Machine-learning estimates, not calculations

At the estimated r2SCAN+rVV10 level, C2221 Y3TaO7(010) on Pa-3 FeS2(100) shows a separation work of 1.01 J m⁻².

According to estimated r2SCAN+rVV10, Fm-3m Rh(110) on Pnma Sn2S3(001) (remark: this method failed a lab check: work of separation) has a separation work of 2.25 J m⁻².

According to estimated r2SCAN+rVV10, CuZn(110) on CaSnO3(001) (orthorhombic perovskite structure) (remark: this method failed a lab check: a work of adhesion's change between two substrates) has an ideal work of separation (W_sep) of 1.22 J m⁻².

According to estimated r2SCAN+rVV10, Fm-3m ThSe(100) on Fm-3m NdN(100) (remark: this method failed a lab check: work of separation) has a separation work of 0.94 J m⁻².

At the estimated r2SCAN+rVV10 level, La(001) on TiSi-ended Ti5Si3(10−11) (Mn5Si3 structure) (remark: this method has passed no lab check, and failed one on pairs that react) shows an ideal work of separation (W_sep) of 2.62 J m⁻².

According to estimated r2SCAN+rVV10, hexagonal Mo₂GaC (0001) on a C15 PrPt₂ (110) substrate has a separation work of 3.91 J m⁻².

At the estimated r2SCAN+rVV10 level, cubic LaPd₃ (110) on an α-GaF₃ (101̄4) substrate (remark: this method failed a lab check: work of separation) shows a separation work of 1.93 J m⁻².

At the estimated r2SCAN+rVV10 level, α-Co₂Si (100) on a tetragonal AgYTe₂ (001) substrate (remark: this method failed a lab check: work of separation) shows a separation work of 1.93 J m⁻².

According to estimated r2SCAN+rVV10, tetragonal dimolybdenum nitride (001) on a trigonal Zr₅Te₆ (101̄1) substrate has a separation work of 1.43 J m⁻².

At the estimated r2SCAN+rVV10 level, a calcium (001) coating on osmium dioxide (110) (rutile type) (remark: this method has passed no lab check, and failed one on pairs that react) shows an ideal work of separation (W_sep) of 3.31 J m⁻².

At the estimated r2SCAN+rVV10 level, a titanium nitride (001) coating on MgB-ended magnesium diboride (101̄4) (aluminium diboride type) (remark: this method has passed no lab check, and failed one on pairs that react) shows an ideal work of separation (W_sep) of 1.56 J m⁻².

According to estimated r2SCAN+rVV10, anti-ThCr2Si2-type Gd₂BiO₂ (001) on a chalcopyrite copper indium telluride (110) substrate (remark: this method failed a lab check: work of separation) has a separation work of 1.79 J m⁻².

At the estimated r2SCAN+rVV10 level, tetragonal BaNb₇O₉ (001) on a tetragonal K₂MgH₄ (001) substrate (remark: this method failed a lab check: work of separation) shows a separation work of 1.55 J m⁻².

At the estimated r2SCAN+rVV10 level, inverse perovskite Ti₃InN (100) on a NaCl-type neodymium monosulfide (100) substrate shows a separation work of 2.15 J m⁻².

At the estimated r2SCAN+rVV10 level, cubic yttrium monoselenide (100) on a bct indium (101) substrate shows a separation work of 1.08 J m⁻².

At the estimated r2SCAN+rVV10 level, trigonal Sm₂O₂Se (011̄1) on an orthorhombic SrCaSi (001) substrate shows a separation work of 1 J m⁻².